| compound | symmetry | theory | remark | result |
|---|---|---|---|---|
| (Gd,Sn)Ox-inserted amorphous SiO2/HfO2 (inserted cations: 50% Gd, 50% Sn) | - | ML-r²SCAN | a learned potential made the glass; this method failed a lab check; the HfO2 is largely crystalline | ΔVth -0.231 V |
| NaCrF6 | P42/mcm, tetragonal | ML-r2SCAN+U+rVV10 | - | rigidity modulus 11.3 GPa |
| melt-quenched amorphous Al0.34Si0.3Zn0.22P0.14Ox | - | ML-r²SCAN | a learned potential made the glass | static dielectric constant ε0 6.46 |
| LaScO3–PbSn0.25Ti0.75O3 heterointerface, coherently strained to (001)-oriented KTaO3 | - | an ML model of a dielectric-dependent hybrid + spin-orbit coupling | this method failed a lab check | Ec(PbSn0.25Ti0.75O3) - Ec(LaScO3) -2.77 eV |